Q: What does ML-r2SCAN give for RbHf2ZrC4 (R3m)?
A: The electronic density of states at the Fermi level N(EF) is 0.333 per eV per atom.

Q: What does ML-r2SCAN+rVV10 give for Ti₆La₉Ge₂Te₃N₃ (I4̄2m)?
A: The electronic density of states at the Fermi level N(EF) is 0.586 per eV per atom.

Task: estimate the ML-r2SCAN result for In₆Ni₇Hg₄ (Im3̄m).
Answer: electronic density of states at the Fermi level N(EF) 0.447 per eV per atom

Task: estimate the ML-PBEsol result for Ti₂Ta₈La₂C₆N₁₅ (C2/m).
Answer: electronic density of states at the Fermi level N(EF) 0.207 per eV per atom